Estimated by a model fitted to DFT

ML-estimated HSE06 gives substitutional Ta on the Si sublattice next to W at a Hf site in hafnon, HfSiO4 (remark: shallow levels aren't counted) a -1/-2 thermodynamic level (from VBM) of 5.86 eV.

ML-predicted HSE06 gives the nearest-neighbour configuration of a single H interstitial and an extra Co atom between lattice sites in 4H-SiC a fixed-charge binding energy (q = +1) of 1.37 eV.

ML-estimated HSE06 gives the Ga_As-Zr_Ga pair in cubic GaAs (remark: shallow levels aren't counted) a position of the +1/0 level above the VBM of 0.17 eV.

ML-HSE06 predicts that Cl substituting for O next to interstitial C in α-Al2O3 has a binding energy with the Fermi level at mid-gap of 0.36 eV.

ML-HSE06 predicts that the first-neighbour pair formed by Sn at a site normally held by B and the Fe interstitial in h-BN in P63/mmc has a binding energy (positive if they attract) (Sn_B(+1) + Fe_i(0) → Sn_B–Fe_i(+1)) of 1.42 eV.

ML-r2SCAN gives Si interstitial carrying total charge +2 in litharge-type SnO a migration barrier of 0.99 eV.

ML-predicted HSE06 predicts that the nearest-neighbour configuration of an extra Cu atom between lattice sites and the V_Be defect in bromellite (BeO) has a binding energy (positive if they attract) (v_Be(-1) + Cu_i(+2) → v_Be–Cu_i(+1)) of 4.01 eV.

estimated HSE06 gives a vacancy of Hf next to interstitial K in monoclinic HfO2 a binding energy with the Fermi level at the conduction band's bottom of 3.04 eV.